Estimates, from a fitted model

# ML-estimated highest zone-centre phonon frequency [THz]; ML-estimated formation enthalpy [eV atom⁻¹]
K2Ni3O4 is 20.1, -1.4
P0.83Sn0.17 is 13.9, -0.07
Na₃P₅O₁₄ is 38.8, -2.5
Ba₈Au₁₀B₁₂O₄₁ is 36.5, -2.0
TbNdO₃ is 17.7, -3.8
Mn₀.₆₁₁Pb₀.₀₃₉Ge₁.₀₇Bi₁.₉₉Te₅ is 5.06, -0.24
P-3m1 Ba₃Sn₂GeO₉ is 22.5, -2.6
Fm-3m Gd₀.₂Y₀.₈H₁.₉₂ is 36.2, -0.75
I₂O₇ is 27.3, -0.14
Mn₀.₁₉₆₄Al₀.₀₀₄Zn₀.₇₈₅₆Cr₂.₀₀₆O₄ is 20.6, -2.3
Ti₀.₄Hf₀.₆H₂ is 45.1, -0.48
Fd-3m Si₇Sn is 15.2, 0.00
CePrO3 is 14.8, -3.8
C2/c EuKO6Ti2 is 23.3, -3.3
Pnma Cs₂CeCl₅ is 7.43, -2.5
GdFe₃(SO₃)₄ is 32.2, -1.7